Estimated by a model fitted to DFT

crystal; functional; remark; result
Pnma Nb2C(201) on Cmc21 K2Se3(110); ML-predicted r2SCAN+rVV10; this method failed a lab check: work of separation; work per unit area to separate the interface into two free surfaces 2.83 J m⁻²
Pm-3m HoTl(111) on P6422 TaSi2(0001); ML-predicted r2SCAN+rVV10; -; work per unit area to separate the interface into two free surfaces 2.67 J m⁻²
LaMg₃(110) (Fm3̄m)/NaBr(110) (Fm3̄m) interface; ML-predicted r2SCAN+rVV10; this method failed a lab check: work of separation; work per unit area to separate the interface into two free surfaces 0.4 J m⁻²
Fm-3m TiC(100) on Cmcm CaSO4(010); ML-predicted r2SCAN+rVV10; this method failed a lab check: work of separation; work per unit area to separate the interface into two free surfaces 0.62 J m⁻²
TaMoN(001) (P4/nmm)/MoSi₂(001) (I4/mmm) interface; ML-predicted r2SCAN+rVV10; -; work per unit area to separate the interface into two free surfaces 3.27 J m⁻²
Na(110) (Im3̄m)/GaSb(110) (F4̄3m) interface; ML-predicted r2SCAN+rVV10; this method failed a lab check: work of separation; work per unit area to separate the interface into two free surfaces 0.99 J m⁻²
RhSi(100) (P2₁3)/BP(110) (F4̄3m) interface; ML-predicted r2SCAN+rVV10; this method failed a lab check: work of separation; work per unit area to separate the interface into two free surfaces 2.04 J m⁻²
Li(110) (Im3̄m)/SnNb₂O₆(001) (C2/c) interface; ML-predicted r2SCAN+rVV10; this method failed a lab check: work of separation; work per unit area to separate the interface into two free surfaces 1.97 J m⁻²
interface between Rh(111) and NiSi(111); ML-predicted r2SCAN+rVV10; this method has passed no lab check, and failed one on pairs that react; reversible work per unit area to separate the interface into two free surfaces 4.7 J m⁻²
C2/m NbTe2(20-1) on Pmc21 AlGaN2(100) [wurtzite (11-20)]; ML-predicted r2SCAN+rVV10; this method failed a lab check: work of separation; work per unit area to separate the interface into two free surfaces 0.39 J m⁻²
Fm-3m ThGe(100) on Im-3m K(110); ML-predicted r2SCAN+rVV10; -; work per unit area to separate the interface into two free surfaces 0.65 J m⁻²
PdAs₂(100) (Pa3̄)/GaSb(100) (F4̄3m) interface; ML-predicted r2SCAN+rVV10; this method failed a lab check: work of separation; work per unit area to separate the interface into two free surfaces 1.24 J m⁻²